Approximate values: calculated results with some random noise added.

Method: approximate HSE06; property: charge-state transition level (0/−) under the CBM; structure: Nb incorporated on the Hf sublattice in baddeleyite-type HfO$_{2}$; value: 1.3 eV.
For a pair made of C incorporated on the Al sublattice and C incorporated on the O sublattice in alpha-Al$_{2}$O$_{3}$ (remark: C_Al–C_O(+5) may not be converged; the host may rearrange around C_Al–C_O(+4); the host may rearrange around C_Al–C_O(+5); a level of C_Al–C_O may be missing), the charge-state transition level (5+/4+) under the CBM expected from approximate HSE06 is about 6.6 eV.
In the approximate HSE06 description of a pair made of S incorporated on the N sublattice and Si incorporated on the Al sublattice in AlN, the charge-state transition level (+/0) under the CBM is 1.01 eV.
If approximate HSE06 is used for a pair made of Y incorporated on the Ca sublattice and a H interstitial defect in CaF$_{2}$ (Fm$\bar{3}$m, cubic) (remark: the host may rearrange around Y_Ca–H_i(-1)), the resulting charge-state transition level (0/−) under the CBM is 0.5 eV.
For La vacancy in hexagonal La2O3 (P-3m1) (remark: the host may rearrange around v_La(0); the host may rearrange around v_La(-1)), approximate HSE06 gives the charge-state transition level (0/−) under the CBM as about 4.17 eV.
The value we adopt for the approximate HSE06 charge-state transition level (2+/0) under the CBM of a pair made of antisite Si on the C sublattice and an O interstitial defect in 4H-SiC (P6$_{3}$mc, hexagonal) is about 1.91 eV.
The approximate HSE06 data give the charge-state transition level (+/0) under the CBM for a pair made of Nb incorporated on the Zr sublattice and a F interstitial defect in baddeleyite (ZrO$_{2}$) (remark: Nb_Zr–F_i can rearrange into a lower defect) as about 4.68 eV.
The table lists the approximate HSE06 charge-state transition level (2+/+) under the CBM for a pair made of Si incorporated on the Ga sublattice and an In monovacancy in ZnGaInO$_{4}$ (P2/m, monoclinic, ordered alloy phase) (remark: Si_Ga–v_In(+2) can rearrange into a lower defect; the host may rearrange around Si_Ga–v_In(+2); a lower state of Si_Ga–v_In(+2) may be missing; Si_Ga–v_In(+1) can rearrange into a lower defect; the host may rearrange around Si_Ga–v_In(+1); Si_Ga–v_In can rearrange into a lower defect) as about 1.99 eV.
